AgCu3(111) surface (Pm-3m, cubic) by ML-r2SCAN meta-GGA => surface energy 1.26 J/m²